formula; space group; method; remark; result
monolayer antimonene on a ZrN(100) electrode; -; ML-r2SCAN+rVV10; -; unrelaxed work of separation 1.41 J/m²
GaVO4; No. 14; ML-r2SCAN+U+rVV10; -; bulk modulus 74 GPa
Ag2NiICl3; No. 8; ML-r2SCAN+rVV10; -; electron effective mass 6.1 electron masses
AlAs0.0625P0.9375–Al0.1875Ga0.8125As0.125P0.875 heterointerface, strained to GaP (001); -; ML-HSE06 + spin-orbit coupling; this method failed a lab check; electron barrier from the first layer into the second 0.51 eV